Machine-learning estimates, not calculations

ML-estimated r2SCAN+rVV10 gives Cd (0001) bonded to LiYF4 (112) (remark: this method failed a lab check: a work of adhesion's change between two substrates) an interfacial work of separation of 0.32 J m-2.
ML-estimated r2SCAN+rVV10 predicts that Fm-3m Ag(100) on Pnma YCuS2(100) (remark: this method failed a lab check: work of separation) has an interfacial work of separation of 0.88 J m-2.